Surrogate-model predictions

ML-predicted r²SCAN+rVV10 predicts that the orthorhombic CuTe (001)/cubic HfO2 (111) interface (remark: this method failed a lab check: work of separation) has an ideal work of separation of 0.3 J/m2. ML-predicted r²SCAN+rVV10 predicts that the cubic Cu3Au (100)/tetragonal Cu2HgGeS4 (001) interface (remark: this method failed a lab check: work of separation) has an ideal work of separation of 1.5 J/m2. ML-predicted r²SCAN+rVV10 predicts that Fm-3m Ir(100) on Pnma Sr3GeO(010) (remark: this method failed a lab check: work of separation) has an ideal work of separation of 2.1 J/m2. ML-predicted r²SCAN+rVV10 gives Pm-3m TiTc(110) on Im-3m Mo(111) an ideal work of separation of 4.6 J/m2. ML-predicted r²SCAN+rVV10 predicts that the trigonal PtSe2 (0001)/trigonal Li2CeP2 (0001) interface (remark: this method failed a lab check: work of separation) has an ideal work of separation of 0.5 J/m2. ML-predicted r²SCAN+rVV10 predicts that Fm-3m K2PdCl6(111) on Pnma YCuS2(001) has an ideal work of separation of 0.3 J/m2. ML-predicted r²SCAN+rVV10 predicts that the cubic YSe (100)/fcc Au (110) interface has an ideal work of separation of 2 J/m2. ML-predicted r²SCAN+rVV10 gives the cubic TiRu (110)/hexagonal Nb3Se4 (10-10) interface an ideal work of separation of 2 J/m2.